GaNa6As3 (P-1), (111) face; an ML model of the study of adsorption in HSE06+D4 (starting from r2SCAN's structures); energy of adsorption of sulfur from D4-corrected HSE06: -1.03 eV
Pd3Ti (Pm-3m), (111) face; ML-r²SCAN; r²SCAN adsorption energy of N: -0.14 eV
ScRuIn (Cmcm), (001) surface; ML-RPBE; E_ads(C) from RPBE: 2.40 eV
Cu3P (Pmmn), (111) face; ML-r²SCAN; adsorption energy of H2O calculated with the r²SCAN functional: -0.44 eV
Ru7Ir7Ti2 (P4/mmm), (110) face; ML-RPBE; E_ads(O) from RPBE: -0.59 eV
AuRh2Ta (Cmmm), (001) face; an ML model of the study of adsorption in HSE06+D4 (starting from r2SCAN's structures); energy of adsorption of hydrogen from D4-corrected HSE06: -0.59 eV
Rh7Ir2 (P-31m), (0001) face; ML-r²SCAN; r²SCAN adsorption energy of H: -0.63 eV
Ba2SnCu2 (Immm), (011) surface; ML-RPBE; E_ads(S) from RPBE: -2.28 eV
TaOs4Al3 (Im-3m), (111) surface; an ML model of the study of adsorption in HSE06 (starting from r2SCAN's structures); HSE06 ΔE_ads(F): -1.16 eV
ordered ZnSn0.5Ge0.5P2 (I-42d), (110) face; an ML model of the study of adsorption in HSE06 (starting from r2SCAN+rVV10's structures); HSE06 ΔE_ads(H): -0.48 eV
alpha-CaF2, (110) face; an ML model of the study of adsorption in HSE06+D4 (starting from r2SCAN's structures); E_ads of OH (HSE06+D4): 2.16 eV
Cu2Nb3 (I4/mmm), (001) face; an ML model of the study of adsorption in HSE06 (starting from r2SCAN's structures); adsorption energy E_ads of CO calculated with the HSE06 hybrid functional: -1.90 eV